Task: estimate the ML-r2SCAN shifted to the HSE06 gap result for Fr2NaSc3F12 (R-3m).
Answer: n$_o$(589 nm) 1.5